Values estimated by a neural network for known or invented materials.

ML-r²SCAN run on BaSi4O9 in P321, neutral Si vacancy, Si-rich finished: total magnetic moment change ΔM = 0.00 Bohr magnetons
ML-r²SCAN run on cubic AgNi in Pm-3m, cubic, neutral nickel vacancy (VNi), Ni-rich finished: total magnetic moment change ΔM = -0.12 Bohr magnetons
ML-r²SCAN run on Ti3GeN in Pm-3m, neutral Ge vacancy, Ge-rich finished: total magnetic moment change ΔM = 0.01 Bohr magnetons
ML-r²SCAN run on cubic Co3ZnMo in Pm-3m, cubic, neutral zinc vacancy (VZn), Zn-rich finished: total magnetic moment change ΔM = 0.51 Bohr magnetons
ML-r²SCAN run on cubic HfPt in Fd-3m, cubic, neutral platinum vacancy (VPt), Pt-rich finished: total magnetic moment change ΔM = -0.01 Bohr magnetons
ML-r²SCAN run on orthorhombic Zr2TiRu2O11 in Cmmm, orthorhombic, neutral oxygen vacancy (VO), O-rich finished: total magnetic moment change ΔM = 0.08 Bohr magnetons
ML-r²SCAN run on tetragonal TiRh, neutral rhodium vacancy (VRh), Rh-rich finished: total magnetic moment change ΔM = 0.00 Bohr magnetons
ML-r²SCAN run on triclinic Ni7PtGa8 in P-1, triclinic, neutral platinum vacancy (VPt), Pt-rich finished: total magnetic moment change ΔM = 0.00 Bohr magnetons
ML-r²SCAN run on tetragonal S3Co in P4/mmm, tetragonal, neutral sulfur vacancy (VS), S-rich finished: total magnetic moment change ΔM = -0.02 Bohr magnetons
ML-r²SCAN run on YIr2Al4 in Pnma, neutral Ir vacancy, Ir-rich finished: total magnetic moment change ΔM = 0.00 Bohr magnetons
ML-r²SCAN run on hexagonal SrRh6Sc3Sb in P-6m2, hexagonal, neutral strontium vacancy (VSr), Sr-rich finished: total magnetic moment change ΔM = 0.00 Bohr magnetons
ML-r²SCAN run on tetragonal Sr3Sn2O7 in I4/mmm, tetragonal, neutral oxygen vacancy (VO), O-rich finished: total magnetic moment change ΔM = -0.01 Bohr magnetons
ML-r2SCAN+rVV10 run on orthorhombic WO3 in Pnma, orthorhombic, neutral oxygen vacancy (VO), O-rich finished: total magnetic moment change ΔM = 0.00 Bohr magnetons
ML-r²SCAN run on tetragonal Y2MnIr3Ge4 in P-4m2, tetragonal, neutral yttrium vacancy (VY), Y-rich finished: total magnetic moment change ΔM = 0.01 Bohr magnetons
ML-r²SCAN run on tetragonal LaAu2 in I4/mmm, tetragonal, neutral lanthanum vacancy (VLa), La-rich finished: total magnetic moment change ΔM = 0.00 Bohr magnetons
ML-r²SCAN run on rhombohedral InBiO3 in R-3c, rhombohedral, neutral oxygen vacancy (VO), O-rich finished: total magnetic moment change ΔM = 0.00 Bohr magnetons